Estimates, from a fitted model

Columns: ML-estimated static dielectric constant; ML-estimated formation energy [eV/atom]
TlSbBr4O (C2) 11.2 -0.86
Ba3CaSi8N8O8 10.2 -2.33
TaTiBO6 37.0 -3.01
Sr9Sm2Ti12O36 239 -3.49
Sr2As2O7 8.9 -2.39
Tb1.98C0.02O3 13.7 -3.84
Ag0.3Rb0.7AsO3 (Pbcm, no. 57) 7.6 -1.57
TaCrIrO6 19.2 -2.13